formula & symmetry & case & functional & remark & result \\
\hline
monoclinic MgTlAs & P2$_1$/m, #11 & carriers: electrons & ML-HSE06 with spin-orbit coupling where it matters, over all directions & - & electron effective mass 0.258 m_e \\
non-crystalline Fe–Co–La (50 at.% Fe, 37 at.% Co and 13 at.% La) & - & - & ML-r2SCAN meta-GGA & a learned potential made the glass; the modulus is about 15% above a fully relaxed glass's & Young's modulus 96 GPa \\
orthorhombic BaBi$_2$SO & Pnma, #62 & S self-interstitial (S$_\text{i}$), at the defect's most favorable μ limit & ML-r2SCAN with HSE06 band edges & further charges may be stable & formation energy with Fermi level in mid gap 1.19 eV \\
β-Ga$_{1.75}$Al$_{0.25}$O$_3$/β-In$_{0.5}$Al$_{0.5}$GaO$_3$ heterostructure grown on β-Al$_{1.25}$In$_{0.5}$Ga$_{0.25}$O$_3$($\bar{2}$01) & - & - & an ML model of a dielectric-dependent hybrid + spin-orbit coupling & this method failed a lab check & electron barrier from the first layer into the second 0.01 eV \\
amorphous Fe46Co25B14Zr15 & - & - & ML-r2SCAN meta-GGA & a learned potential made the glass & density 7.52 g/cm³ \\
TaCr2NiP2N & Amm2 & neutral N vacancy, N-rich & ML-r2SCAN meta-GGA & - & formation energy 2.25 eV \\
amorphous Si65B35 oxynitride with 27% N & - & - & ML-r2SCAN+rVV10 & a learned potential made the glass & Young's modulus 82 GPa \\
monoclinic Sr$_3$MoO$_6$ & C2/m, #12 & - & ML-r2SCAN meta-GGA & - & shear modulus 37.8 GPa \\
AlB3C3N2 & Aem2 & - & ML-r2SCAN meta-GGA & - & hole mass 0.54 m_e \\
tetragonal BaSrZn$_2$SnSi & I4/mmm, #139 & - & ML-r2SCAN meta-GGA & - & plasma frequency 1.84 eV \\
tetragonal InGaAs$_2$ & P$\bar{4}$m2, #115 & Ga self-interstitial (Ga$_\text{i}$) & ML-HSE06 hybrid DFT & further charges may be stable & transition level above valence band (+1/0) 0.70 eV \\
orthorhombic MnCo$_2$Al$_8$ & Cmmm, #65 & neutral Co vacancy defect (VCo), Co-rich conditions & ML-r2SCAN meta-GGA & - & formation energy 1.92 eV \\